Predictions of a model fitted to DFT for possibly hypothetical materials (not calculations).

Hf4SnC3 [P63/mmc] | ML-r2SCAN+rVV10 | K0: 189 GPa
silver (Ag), Sb at infinite dilution | ML-DFT (r2SCAN) | E_sol relative to the pure solute element: 0.2 eV
Ta2Ni(110) (I4/mcm)/hafnium disulfide (0001) (P-3m1) | ML-r2SCAN+rVV10 (remark: this method failed a lab check) | work of separation per unit area: 2.2 J m⁻²
P63/mmc MnSb(10-10) on Pna21 CdP2(110), fit 3 | ML-r2SCAN+rVV10 (remark: this method failed a lab check) | work of separation per unit area: 0.8 J m⁻²
GaZn2CuTe4 [I-42m, tetragonal], Cu_Zn–Zn_Cu double antisite, charge: 0 | ML-r2SCAN+rVV10 | swap energy ΔE_swap for two nearby atoms: 0.1 eV
Rh3Zr3K3Se13 [C2/m, monoclinic] | ML-HSEsol (remark: without LO-TO splitting) | highest optical phonon frequency at Γ: 284 cm⁻¹
SnIn3Zn [P2_1/c, monoclinic], Sn_In–In_Sn double antisite, charge: 0 | ML-DFT (r2SCAN) | swap energy ΔE_swap for two nearby atoms: 0.1 eV
TlNdSe2 [R-3m] | ML-r2SCAN and r2SCAN+rVV10 | εs: 21
a-Si0.47Ti0.24B0.19Ge0.1O1.905 | ML-r2SCAN+rVV10 (remark: a learned potential made the glass) | material density: 2.6 g cm⁻³
ZnTeO3 [Pbca], temperature: 300 | ML-r2SCAN+rVV10 | direction-averaged phonon thermal conductivity of the isotopically pure crystal at 300 K from the Boltzmann transport equation with r2SCAN: 1.7 W/(m·K)
Th2TiC2 [R-3m, rhombohedral] | ML-r2SCAN, quasi-harmonic to first order | average linear CTE at 300 K (r2SCAN): 7 10⁻⁶/K
SAs2 [I4_122, tetragonal] | ML-hybrid DFT (HSE06) | estimated VBM–CBM gap: 1.3 eV